{"compound": "Fe4AuZn5", "space_group": "P4/mmm", "method": "ML-r2SCAN", "stiffness matrix element C13 [GPa]": 117}
{"compound": "MgIn2HfO6", "space_group": "R3", "method": "ML-r2SCAN", "electron m* (∥ c) [m0]": 0.35}